{"formula": "SrxPb1−xSnO3 (x = 0.5)/LaScO3 heterostructure (substrate: PbHfO3(001))", "xc": "an ML model of a dielectric-dependent hybrid+SOC", "remark": "this method failed a lab check", "conduction band step from Sr0.5Pb0.5SnO3 to LaScO3 [eV]": 2.48}
{"formula": "SrSnO3/LaxBi1−xScO3 (x = 0.5) heterostructure (substrate: GdScO3(001))", "xc": "an ML model of a dielectric-dependent hybrid+SOC", "remark": "this method failed a lab check", "conduction band step from SrSnO3 to La0.5Bi0.5ScO3 [eV]": 0.82}
{"formula": "KxNa1−xTaO3 (x = 0.5)/SrZrO3 heterostructure (substrate: K0.5Ag0.5TaO3(001))", "xc": "an ML model of a dielectric-dependent hybrid+SOC", "remark": "this method failed a lab check", "conduction band step from K0.5Na0.5TaO3 to SrZrO3 [eV]": 1.77}
{"formula": "SrHfO3/CaZrO3 heterostructure (substrate: BaSn0.5Ge0.5O3(001))", "xc": "an ML model of a dielectric-dependent hybrid+SOC", "remark": "this method failed a lab check", "conduction band step from SrHfO3 to CaZrO3 [eV]": -0.15}
{"formula": "Ba0.5Pb0.5Hf0.75Ti0.25O3/YScO3 heterostructure (substrate: BaSn0.5Ge0.5O3(001))", "xc": "an ML model of a dielectric-dependent hybrid+SOC", "remark": "this method failed a lab check", "conduction band step from Ba0.5Pb0.5Hf0.75Ti0.25O3 to YScO3 [eV]": 2.29}
{"formula": "BaxPb1−xSnO3 (x = 0.5)/SrSnO3 heterostructure (substrate: PrScO3(001))", "xc": "an ML model of a dielectric-dependent hybrid+SOC", "remark": "this method failed a lab check", "conduction band step from Ba0.5Pb0.5SnO3 to SrSnO3 [eV]": 0.50}
{"formula": "BaHfxTi1−xO3 (x = 0.75)/Ba0.5Sr0.5Sn0.5Ti0.5O3 heterostructure (substrate: Ba0.5Pb0.5TiO3(001))", "xc": "an ML model of a dielectric-dependent hybrid+SOC", "remark": "this method failed a lab check", "conduction band step from BaHf0.75Ti0.25O3 to Ba0.5Sr0.5Sn0.5Ti0.5O3 [eV]": 0.61}
{"formula": "PbTiO3/AgTaO3 on BaTi0.5Ge0.5O3(001)", "xc": "an ML model of a dielectric-dependent hybrid+SOC", "remark": "this method failed a lab check", "conduction band step from PbTiO3 to AgTaO3 [eV]": 0.34}
{"formula": "β-Al1.25In0.5Ga0.25O3/β-Al0.75In0.5Ga0.75O3 heterostructure (substrate: β-Ga2O3(001))", "xc": "an ML model of a dielectric-dependent hybrid+SOC", "remark": "this method failed a lab check", "conduction band step from β-Al1.25In0.5Ga0.25O3 to β-Al0.75In0.5Ga0.75O3 [eV]": -0.39}
{"formula": "β-Al1.25In0.5Ga0.25O3/β-Al0.25In0.25Ga1.5O3 heterostructure (substrate: β-Al2O3(−201))", "xc": "an ML model of a dielectric-dependent hybrid+SOC", "remark": "this method failed a lab check", "conduction band step from β-Al1.25In0.5Ga0.25O3 to β-Al0.25In0.25Ga1.5O3 [eV]": -0.46}
{"formula": "AgNbO3/SrHfO3 heterostructure (substrate: Ba0.5Ca0.5Hf0.75Ge0.25O3(001))", "xc": "an ML model of a dielectric-dependent hybrid+SOC", "remark": "this method failed a lab check", "conduction band step from AgNbO3 to SrHfO3 [eV]": 2.96}
{"formula": "β-(AlxGa1−x)2O3 (x = 0.75)/β-(AlxGa1−x)2O3 (x = 0.625) heterostructure (substrate: β-Ga2O3(001))", "xc": "an ML model of a dielectric-dependent hybrid+SOC", "remark": "this method failed a lab check", "conduction band step from β-Al1.5Ga0.5O3 to β-Al1.25Ga0.75O3 [eV]": -0.17}
{"formula": "KxAg1−xTaO3 (x = 0.5)/La0.5Bi0.5Lu0.5Y0.5O3 heterostructure (substrate: LaAl0.75Sc0.25O3(001))", "xc": "an ML model of a dielectric-dependent hybrid+SOC", "remark": "this method failed a lab check", "conduction band step from K0.5Ag0.5TaO3 to La0.5Bi0.5Lu0.5Y0.5O3 [eV]": 1.32}
{"formula": "SrSnO3/BaxCa1−xZrO3 (x = 0.5) heterostructure (substrate: BaTiO3(001))", "xc": "an ML model of a dielectric-dependent hybrid+SOC", "remark": "this method failed a lab check", "conduction band step from SrSnO3 to Ba0.5Ca0.5ZrO3 [eV]": 1.37}
{"formula": "β-Al0.5In0.25Ga1.25O3/β-Al0.75Ga1.25O3 on β-Al1.5In0.25Ga0.25O3(001)", "xc": "an ML model of a dielectric-dependent hybrid+SOC", "remark": "this method failed a lab check", "conduction band step from β-Al0.5In0.25Ga1.25O3 to β-Al0.75Ga1.25O3 [eV]": 0.51}
{"formula": "KNbxSb1−xO3 (x = 0.25)/YxBi1−xScO3 (x = 0.5) heterostructure (substrate: SrHf0.25Ti0.75O3(001))", "xc": "an ML model of a dielectric-dependent hybrid+SOC", "remark": "this method failed a lab check", "conduction band step from KNb0.25Sb0.75O3 to Y0.5Bi0.5ScO3 [eV]": 2.61}